Estimated by a model fitted to DFT

## Nb5Ge3(110) (I4/mcm) on RuAl(100) (Pm-3m)
estimated r2SCAN+rVV10 results
interfacial work of separation: 5.66 J/m^2

## ScRh3(110) (Pm-3m) on Sb2Te(0001) (P-3m1)
estimated r2SCAN+rVV10 results
interfacial work of separation: 2.77 J/m^2